Properties predicted by machine learning

Mg4Pd2Cu (R-3m)
functional: ML-r2SCAN
plasma frequency: 6.29 eV

Sn10Ni4La11Sr3 (Fm-3m, cubic)
functional: ML-r2SCAN
plasma frequency: 1.24 eV